## monoclinic VCrSi4 [Cm]
ML-r²SCAN results
ratio of bulk to shear moduli (K/G): 1.160